Predictions of a model fitted to DFT for known or invented materials (not calculations).

At the ML model of a dielectric-dependent hybrid+SOC level, a SrHf0.5Zr0.5O3/lanthanum indate heterostructure, coherently strained to (001)-oriented KNbO3 (remark: this method failed a lab check) shows an electron barrier from the first layer into the second of -0.49 eV. At the ML model of a dielectric-dependent hybrid+SOC level, a Ba0.5Sr0.5Zr0.25Ti0.75O3/Sr0.5Ba0.5TiO3 heterostructure, coherently strained to (001)-oriented SrTiO3 (remark: this method failed a lab check) shows an electron barrier from the first layer into the second of -0.01 eV. According to an ML model of a dielectric-dependent hybrid+SOC, KTa0.5Nb0.5O3/SrSnO3 on Ba0.5Sr0.5HfO3(001) (remark: this method failed a lab check) has an electron barrier from the first layer into the second of 0.26 eV. According to an ML model of a dielectric-dependent hybrid+SOC, a silver niobate/potassium tantalate heterostructure, coherently strained to (001)-oriented LaAl0.5Ga0.5O3 (remark: this method failed a lab check) has an electron barrier from the first layer into the second of 0.65 eV. At the ML model of a dielectric-dependent hybrid+SOC level, a calcium zirconate/LaLu0.5Sc0.5O3 heterostructure, coherently strained to (001)-oriented NdGaO3 (remark: this method failed a lab check) shows an electron barrier from the first layer into the second of 1.00 eV. According to an ML model of a dielectric-dependent hybrid+SOC, a LaSc0.25Al0.75O3/calcium hafnate heterostructure, coherently strained to (001)-oriented SrTiO3 (remark: this method failed a lab check) has an electron barrier from the first layer into the second of 0.28 eV. At the ML model of a dielectric-dependent hybrid+SOC level, a β-Ga1.75In0.25O3/β-Ga1.25Al0.75O3 heterostructure, coherently strained to (001)-oriented β-Al0.75In0.5Ga0.75O3 (remark: this method failed a lab check) shows an electron barrier from the first layer into the second of 0.70 eV. According to an ML model of a dielectric-dependent hybrid+SOC, an Y0.5La0.5ScO3/BiSc0.75Al0.25O3 heterostructure, coherently strained to (001)-oriented Ba0.5Pb0.5Hf0.5Ti0.5O3 (remark: this method failed a lab check) has an electron barrier from the first layer into the second of -1.98 eV.